Values estimated by a neural network for known or invented materials (not calculations):

Task: estimate the ML-r2SCAN meta-GGA result for the iodine–oxygen anti-site defect pair in Yb(TeO$_3$)I in Pnma (charge: 0).
Answer: formation energy of a close antisite pair 3.40 eV

Q: What does ML-r²SCAN+U give for the (101) surface of K3VO3 in P42/mnm?
A: The ionization potential is 1.78 eV.

Task: estimate the ML-r2SCAN meta-GGA result for the (011) facet of K$_2$Zn(SO$_4$)$_2$ in P2$_1$/c.
Answer: ionization potential 6.29 eV

Task: estimate the ML-r2SCAN meta-GGA result for Y$_2$Au$_3$Ni$_2$ in Cmmm.
Answer: Drude plasma energy ħΩ_p 4.27 eV

Task: estimate the ML-r2SCAN meta-GGA result for the (12$\bar{3}$2) facet of Ca$_{12}$Y$_4$Mg$_4$Ga$_5$Au$_{15}$ in P3m1.
Answer: vacuum work function 3.16 eV

Q: What does ML-HSE06 + SOC give for the AlGaSb (Al fraction 0.5)/AlGaSb (Al fraction 0.0625) interface grown on GaSb(001) (remark: this method failed a lab check)?
A: The valence-band offset (Al$_{0.5}$Ga$_{0.5}$Sb minus Al$_{0.0625}$Ga$_{0.9375}$Sb) is -0.20 eV.

Task: estimate the ML-HSE06, on the structure from r²SCAN+rVV10 result for potassium oxide in R$\bar{3}$.
Answer: high-frequency dielectric constant (HSE06) 2.74

Task: estimate the ML-r²SCAN+rVV10 result for Ba$_5$La$_3$Bi$_2$P$_5$S$_5$ in P2$_1$2$_1$2$_1$ (at a temperature of 300 K).
Answer: lattice thermal conductivity κ$_{pure}$ of isotopically pure material 1.76 W/mK